Machine-learning estimates (not simulated directly):

When the (110) facet of thallium indium disulfide (space group I4/mcm) is calculated with an ML model of the study of adsorption in HSE06 (starting from r2SCAN's structures), the adsorption energy of CO by HSE06 is -0.05 eV.